## NbKS₄ (C2/c, #15)
ML-GW (G0W0 from r2SCAN) results
estimated smallest same-k valence-to-conduction gap with SOC: 1.88 eV

## GaNa₂KI₄ (P2/m, #10)
ML-HSE06 results
estimated smallest same-k valence-to-conduction gap with SOC: 3.69 eV

## bismuth thiophosphate (C2/c, #15)
ML-HSE06 results
estimated smallest same-k valence-to-conduction gap with SOC: 1.99 eV

## BiLaTeO₆ (P3̄1c, #163)
ML-HSE06 results
estimated smallest same-k valence-to-conduction gap with SOC: 3.78 eV

## LuRbTl₂F₆ (Fm3̄m, #225)
ML-HSE06 results
estimated smallest same-k valence-to-conduction gap with SOC: 5.30 eV

## ZrNiBr₆ (P3̄1c, #163)
ML-HSE06 results
estimated smallest same-k valence-to-conduction gap with SOC: 3.47 eV

## Bi₂RbSbO₆ (R3, #146)
ML-r2SCAN results
estimated smallest same-k valence-to-conduction gap with SOC: 2.70 eV

## AuRbCsSb (P2₁/m, #11)
ML-HSE06 results
estimated smallest same-k valence-to-conduction gap with SOC: 1.50 eV

## Nd₃Ca₆Na₃Si₂Se₁₅ (Pc, #7)
ML-HSE06 results
remark: 4f levels left out
estimated smallest same-k valence-to-conduction gap with SOC: 2.05 eV

## Sb2Te4As2SeS (Pnma)
ML-HSE06 results
estimated smallest same-k valence-to-conduction gap with SOC: 0.57 eV

## SrTa₂O₁₁P₂ (P4/mbm, #127)
ML-HSE06 results
estimated smallest same-k valence-to-conduction gap with SOC: 4.36 eV

## PaKOBr₄ (C2/m, #12)
ML-HSE06 results
estimated smallest same-k valence-to-conduction gap with SOC: 3.53 eV

## Ag2Al2SSe3 (C2)
ML-GW (G0W0 from r2SCAN) results
estimated smallest same-k valence-to-conduction gap with SOC: 2.83 eV

## Au₆K₃CsFr₂O₆ (Amm2, #38)
ML-HSE06 results
estimated smallest same-k valence-to-conduction gap with SOC: 2.70 eV

## MgNa₃AsSe₄ (P2₁/c, #14)
ML-r2SCAN+rVV10 results
estimated smallest same-k valence-to-conduction gap with SOC: 2.23 eV

## CeAg₂Br₆ (Immm, #71)
ML-HSE06 results
estimated smallest same-k valence-to-conduction gap with SOC: 1.50 eV

## Ti₂PtS₆ (C2/m, #12)
ML-HSE06 results
estimated smallest same-k valence-to-conduction gap with SOC: 0.86 eV

## SnY₂S₄ (Fd3̄m, #227)
ML-HSE06 results
estimated smallest same-k valence-to-conduction gap with SOC: 1.91 eV

## USrNaN₃ (P2₁/m, #11)
ML-r2SCAN results
estimated smallest same-k valence-to-conduction gap with SOC: 1.15 eV

## HfBe₆S₈ (Fm3̄m, #225)
ML-r2SCAN results
estimated smallest same-k valence-to-conduction gap with SOC: 1.74 eV

## C26H26N2O3S (P1)
ML-r2SCAN+rVV10 results
estimated smallest same-k valence-to-conduction gap with SOC: 2.19 eV

## Re₆InKSe₈Cl₄ (P1̄, #2)
ML-HSE06 results
estimated smallest same-k valence-to-conduction gap with SOC: 2.21 eV

## Li₃ScP₆Au₂S₁₈ (P3̄1c, #163)
ML-HSE06 results
estimated smallest same-k valence-to-conduction gap with SOC: 2.84 eV

## BiCsCl₄ (C2/c, #15)
ML-r2SCAN+rVV10 results
estimated smallest same-k valence-to-conduction gap with SOC: 3.07 eV